Rough figures, taken from calculations and perturbed at random

We ran approximate HSE06 on a complex of a Ga atom occupying a Ge site and an O atom at an interstitial site in diamond-cubic Ge in Fd-3m and found that its binding energy (positive if they attract) (Fermi level at the valence band's top) is 0.01 eV.

We ran approximate HSE06 on a missing gallium atom beside a N_P substitution in zinc-blende GaP (remark: N_P–v_Ga can rearrange into a lower defect; v_Ga can rearrange into a lower defect) and found that its energy gain upon N_P(0) + v_Ga(0) → N_P–v_Ga(0) is -0.13 eV.

When Ga on As's site next to N on As's site in ZB GaAs is calculated with approximate HSE06, the binding energy for Ga_As(+1) + N_As(0) → Ga_As–N_As(+1) is 0.56 eV.

We ran approximate HSE06 on an Al atom occupying a Si site next to an Al atom occupying a Si site in ZrSiO4 in I41/amd and found that its pair binding energy at total charge 0 is 0.46 eV.